Estimates from a network trained on simulations:

With ML-r2SCAN shifted to the HSE06 gap, we obtain for monoclinic NbZnF7 (P21/m, No. 11) an ideal PCE at 0.5 μm absorber thickness (direct transitions only) of 0.0 %.
With ML-r2SCAN shifted to the HSE06 gap, we obtain for rhombohedral YbAgRb2F6 (R-3, No. 148) an ideal PCE at 0.5 μm absorber thickness (direct transitions only) of 0.0 %.
With ML-r2SCAN shifted to the HSE06 gap, we obtain for hexagonal BeMgO2 (P63mc, No. 186) an ideal PCE at 0.5 μm absorber thickness (direct transitions only) of 0.0 %.
With ML-r2SCAN+U shifted to the HSE06 gap, we obtain for triclinic CoCrTi4C4O24 (P-1, No. 2) an ideal PCE at 0.5 μm absorber thickness (direct transitions only) of 14.1 %.
With ML-r2SCAN shifted to the HSE06 gap+SOC, we obtain for monoclinic PbCaK2Cl6 (P21/c, No. 14) an ideal PCE at 0.5 μm absorber thickness (direct transitions only) of 0.0 %.
With ML-r2SCAN+rVV10 shifted to the HSE06 gap, we obtain for tetragonal K2HI2F (P-4m2, No. 115) an ideal PCE at 0.5 μm absorber thickness (direct transitions only) of 0.1 %.
Calculations on tetragonal InZn2AgS4 (I-42m, No. 121) with ML-r2SCAN shifted to the HSE06 gap yield an ideal PCE at 0.5 μm absorber thickness (direct transitions only) of 17.2 %.
Calculations on triclinic Co5Ba8Ge7O28 (P1, No. 1) with ML-r2SCAN+U+rVV10 shifted to the HSE06 gap yield an ideal PCE at 0.5 μm absorber thickness (direct transitions only) of 3.8 %.
With ML-r2SCAN shifted to the HSE06 gap, we obtain for hexagonal Nb7BiO19 (P-6c2, No. 188) an ideal PCE at 0.5 μm absorber thickness (direct transitions only) of 0.2 %.
Calculations on triclinic NbHfLaAs6O18 (P-1, No. 2) with ML-r2SCAN shifted to the HSE06 gap yield an ideal PCE at 0.5 μm absorber thickness (direct transitions only) of 0.1 %.
With ML-r2SCAN+U shifted to the HSE06 gap, we obtain for Pr2Mn2O7 (Fd-3m) an ideal PCE at 0.5 μm absorber thickness (direct transitions only) of 12.3 %.
With ML-r2SCAN shifted to the HSE06 gap, we obtain for orthorhombic GaZn2AsN4 (Pmn21, No. 31) an ideal PCE at 0.5 μm absorber thickness (direct transitions only) of 5.5 %.
With ML-r2SCAN+rVV10 shifted to the HSE06 gap, we obtain for monoclinic BiAcK2Te4Se (P21/c, No. 14) an ideal PCE at 0.5 μm absorber thickness (direct transitions only) of 19.8 %.
Calculations on trigonal IrLiCsCl6 (P312, No. 149) with ML-r2SCAN+rVV10 shifted to the HSE06 gap yield an ideal PCE at 0.5 μm absorber thickness (direct transitions only) of 21.0 %.
Calculations on monoclinic SbAsOSeS (P21/c, No. 14) with ML-r2SCAN shifted to the HSE06 gap yield an ideal PCE at 0.5 μm absorber thickness (direct transitions only) of 12.7 %.
Calculations on monoclinic titanium nitride fluoride (P21/c, No. 14) with ML-r2SCAN shifted to the HSE06 gap yield an ideal PCE at 0.5 μm absorber thickness (direct transitions only) of 10.2 %.
With ML-r2SCAN+rVV10 shifted to the HSE06 gap, we obtain for In7As5Te3 (C2) an ideal PCE at 0.5 μm absorber thickness (direct transitions only) of 20.0 %.
Calculations on C4H12Cu2F4As2Se4 (C2/c) with ML-r2SCAN+rVV10 shifted to the HSE06 gap yield an ideal PCE at 0.5 μm absorber thickness (direct transitions only) of 12.7 %.
With ML-r2SCAN shifted to the HSE06 gap, we obtain for FrRaNaNbF9 (Cmmm) an ideal PCE at 0.5 μm absorber thickness (direct transitions only) of 0.0 %.
Calculations on triclinic PdSiO5 (P1, No. 1) with ML-r2SCAN+U+rVV10 shifted to the HSE06 gap yield an ideal PCE at 0.5 μm absorber thickness (direct transitions only) of 11.3 %.
Calculations on Zn3Sn3N4O17 (P212121) with ML-r2SCAN+rVV10 shifted to the HSE06 gap yield an ideal PCE at 0.5 μm absorber thickness (direct transitions only) of 0.1 %.
Calculations on cubic BiNaCs2F6 (Fm-3m, No. 225) with ML-r2SCAN shifted to the HSE06 gap yield an ideal PCE at 0.5 μm absorber thickness (direct transitions only) of 0.0 %.
Calculations on trigonal AgMgLaAs2 (P3m1, No. 156) with ML-r2SCAN+rVV10 shifted to the HSE06 gap yield an ideal PCE at 0.5 μm absorber thickness (direct transitions only) of 20.3 %.
Calculations on triclinic Ti11BeO20 (P-1, No. 2) with ML-r2SCAN+U shifted to the HSE06 gap yield an ideal PCE at 0.5 μm absorber thickness (direct transitions only) of 29.1 %.
With ML-r2SCAN shifted to the HSE06 gap, we obtain for Cs3WO3N (Pmn21) an ideal PCE at 0.5 μm absorber thickness (direct transitions only) of 0.0 %.
With ML-r2SCAN+rVV10 shifted to the HSE06 gap, we obtain for tetragonal Zr2Tb2O5Te2 (I4/mmm, No. 139) an ideal PCE at 0.5 μm absorber thickness (direct transitions only) of 10.7 %.
Calculations on rhombohedral Y2CuO4 (R-3, No. 148) with ML-r2SCAN shifted to the HSE06 gap yield an ideal PCE at 0.5 μm absorber thickness (direct transitions only) of 1.1 %.
Calculations on monoclinic SrAsF5 (P21/c, No. 14) with ML-r2SCAN+U shifted to the HSE06 gap yield an ideal PCE at 0.5 μm absorber thickness (direct transitions only) of 0.0 %.
With ML-r2SCAN+rVV10 shifted to the HSE06 gap, we obtain for monoclinic PbSrI4 (C2/m, No. 12) an ideal PCE at 0.5 μm absorber thickness (direct transitions only) of 1.0 %.
With ML-r2SCAN+rVV10 shifted to the HSE06 gap, we obtain for orthorhombic LaSeBr (Amm2, No. 38) an ideal PCE at 0.5 μm absorber thickness (direct transitions only) of 2.2 %.
Calculations on Al2AtI (Imm2) with ML-r2SCAN shifted to the HSE06 gap+SOC yield an ideal PCE at 0.5 μm absorber thickness (direct transitions only) of 19.9 %.
Calculations on orthorhombic Pd2HfNa2Rb4S7 (Imm2, No. 44) with ML-r2SCAN+rVV10 shifted to the HSE06 gap yield an ideal PCE at 0.5 μm absorber thickness (direct transitions only) of 3.8 %.